Machine-learning estimates, not calculations

compound & functional & remark & work of separation [J/m2] \\
\hline
film of cubic Ba$_{3}$SnO(110) on tetragonal Nb$_{3}$B$_{2}$(110) & estimated r2SCAN+rVV10 & - & 1.47 \\
film of tetragonal SrO$_{2}$(001) on tetragonal SnO(001) & estimated r2SCAN+rVV10 & - & 0.25 \\
Ru(0001) in contact with MoN(0001) (δ-MoN type) & estimated r2SCAN+rVV10 & this method has passed no lab check, and failed one on pairs that react & 3.97 \\
film of cubic ScS(100) on tetragonal ZnP$_{2}$(001) & estimated r2SCAN+rVV10 & this method failed a lab check: work of separation & 0.65 \\
film of cubic GaAs(100) on tetragonal PbClF(001) & estimated r2SCAN+rVV10 & - & 0.5 \\
film of hexagonal Tc(10$\bar{1}$1) on orthorhombic Al$_{2}$TiO$_{5}$(010) & estimated r2SCAN+rVV10 & this method failed a lab check: work of separation & 1.49 \\
film of orthorhombic V$_{6}$Si$_{5}$(011) on β′-NbRu(101) & estimated r2SCAN+rVV10 & - & 4 \\
Fm-3m Au(110) on R32 Ga7Te10(01-12) & estimated r2SCAN+rVV10 & this method failed a lab check: work of separation & 1.25 \\
film of D03 Fe$_{3}$Si(111) on cubic NiMnSb(111) & estimated r2SCAN+rVV10 & - & 4.6 \\
film of cubic SrTiO$_{3}$(110) on cubic Cu$_{3}$TaSe$_{4}$(110) & estimated r2SCAN+rVV10 & - & 0.81 \\
Fddd TiGe2(001) on Pm-3n Nb3Au(111) & estimated r2SCAN+rVV10 & - & 3.5 \\
film of orthorhombic LaYO$_{3}$(001) on orthorhombic MgB$_{7}$(010) & estimated r2SCAN+rVV10 & - & 1.99 \\